Calculated results with some random noise added

When the complex formed by a H interstitial and the vacancy (H_i–V_Si) in diamond cubic silicon in Fd-3m, No. 227 is calculated with approximate HSE06, the binding energy of the complex (neutral pair from neutral constituents, positive = bound) is 1.75 eV.

When Li on Al's site next to Y on Al's site in wurtzite AlN in P63mc is calculated with approximate HSE06, the binding energy of the complex (EF = Ev + Eg/2, positive = bound) is 0.25 eV.

We ran approximate HSE06 on Mg on Hf's site next to Sc on Hf's site in monoclinic HfO2 in P21/c (remark: the host may rearrange around Mg_Hf–Sc_Hf(+1); the host may rearrange around Mg_Hf(+1)) and found that its binding energy of the complex ((Mg_Hf-Sc_Hf)¹⁺ from Mg_Hf¹⁺ + Sc_Hf⁰, positive = bound) is 1.07 eV.

We ran approximate HSE06 on the complex formed by a P-for-C substitution and an As-for-Si substitution (P_C–As_Si) in 4H-silicon carbide (remark: As_Si–P_C(+2) can rearrange into a lower defect) and found that its binding energy of the complex ((As_Si-P_C)²⁺ from As_Si¹⁺ + P_C¹⁺, positive = bound) is -0.94 eV.